Machine-learning estimates, not calculations

According to surrogate r2SCAN+rVV10, I4/mcm Ir3Si(001) on Pnma NaMgF3(010) (remark: this method failed a lab check: work of separation) has a W_sep of 0.83 J/m².
At the surrogate r2SCAN+rVV10 level, cerium(111) in contact with TaN-terminated tantalum nitride (112̄1) (ε-TaN structure) (remark: this method has passed no lab check, and failed one on pairs that react) shows a W_sep of 3.44 J/m².
At the surrogate r2SCAN+rVV10 level, LaPd₃(100) [Pm3̄m]/calcium sulfide (100) [Fm3̄m] (remark: this method failed a lab check: work of separation) shows a W_sep of 1.43 J/m².
At the surrogate r2SCAN+rVV10 level, potassium(110) in contact with nickel monosilicide (210) (MnP type) (remark: this method has passed no lab check, and failed one on pairs that react) shows a W_sep of 1.45 J/m².
According to surrogate r2SCAN+rVV10, P-3m1 La2O3(0001) on Fm-3m K2S(111) has a W_sep of 0.31 J/m².
At the surrogate r2SCAN+rVV10 level, TaNi₃(001) [Pmmn]/calcium sulfide (100) [Fm3̄m] (remark: this method failed a lab check: work of separation) shows a W_sep of 1.53 J/m².
According to surrogate r2SCAN+rVV10, Pm-3m MgPd(111) on Fm-3m SrCl2(111) (remark: this method failed a lab check: work of separation) has a W_sep of 0.52 J/m².
According to surrogate r2SCAN+rVV10, Ni(001) on AlN(11−20) (wurtzite structure) (remark: this method failed its lab check) has a W_sep of 2.48 J/m².
According to surrogate r2SCAN+rVV10, magnesium bismuthate (100) [P4₂/mnm]/lanthanum lutetium oxide (100) [Pnma] has a W_sep of 1.95 J/m².
According to surrogate r2SCAN+rVV10, nickel(111) [Fm3̄m]/silver cobalt oxide (101̄0) [P6₃/mmc] (remark: this method failed a lab check: work of separation) has a W_sep of 2 J/m².
According to surrogate r2SCAN+rVV10, dinickel silicide (001) [Pnma]/AuSn(0001) [P6₃/mmc] has a W_sep of 2.8 J/m².
At the surrogate r2SCAN+rVV10 level, hafnium(101̄1) [P6₃/mmc]/PtIn₂(110) [Fm3̄m] shows a W_sep of 2.99 J/m².
According to surrogate r2SCAN+rVV10, Pa-3 PdAs2(111) on I4/mmm VNi3(112) has a W_sep of 3.2 J/m².
According to surrogate r2SCAN+rVV10, cadmium tin arsenide (101) [I4̄2d]/magnesium fluoride (100) [P4₂/mnm] has a W_sep of 0.3 J/m².
According to surrogate r2SCAN+rVV10, iron(110) [Im3̄m]/ZrNi₃(101̄1) [P6₃/mmc] has a W_sep of 4.25 J/m².
At the surrogate r2SCAN+rVV10 level, P6/mmm TaB2(10-11) on Pm-3m LaPd3(110) shows a W_sep of 3 J/m².